Machine-learning estimates for possibly hypothetical materials.

We ran ML-r²SCAN+rVV10 on AgAuTe2S2 (space group P2/c) and found that its bulk elastic modulus is 39 GPa.
When MnRh2Te2Se2 (space group C2/m, #12) is calculated with ML-r2SCAN meta-GGA, the bulk elastic modulus is 69 GPa.
We ran ML-r2SCAN meta-GGA on the cadmium platinum oxide CdPt3O7 (space group R-3, #148) and found that its bulk elastic modulus is 80 GPa.
We ran ML-r2SCAN meta-GGA on the Sc-Re-Au compound Sc3Re2Au (space group I-43m, #217) and found that its bulk elastic modulus is 143 GPa.
When the Sr-Ca-Cu compound Sr3Ca2Cu (space group Immm, #71) is calculated with ML-GGA-PBEsol, the bulk elastic modulus is 17 GPa.
When the strontium gold zinc silicide SrAuZn2Si (space group I4mm, #107) is calculated with ML-r2SCAN meta-GGA, the bulk elastic modulus is 77 GPa.
We ran ML-r²SCAN+U on the manganese zinc nickel oxide Mn2Zn2Ni7O18 (space group Pmc21, #26) and found that its bulk elastic modulus is 141 GPa.
We ran ML-r2SCAN meta-GGA on the Hf-Ni compound Hf2Ni (space group I4/mmm, #139) and found that its bulk elastic modulus is 140 GPa.
When the silver tantalum molybdenum sulfide AgTaMo2S6 (space group Cmc21, #36) is calculated with ML-r²SCAN+rVV10, the bulk elastic modulus is 60 GPa.
When the scandium aluminum selenide ScAlSe3 (space group C2/m, #12) is calculated with ML-r2SCAN meta-GGA, the bulk elastic modulus is 40 GPa.
When CsTlSnSe2 (space group C2/m) is calculated with ML-r²SCAN+rVV10, the bulk elastic modulus is 17 GPa.
We ran ML-r2SCAN meta-GGA on the zirconium palladium indium germanide Zr3PdIn3Ge2 (space group P-62m, #189) and found that its bulk elastic modulus is 114 GPa.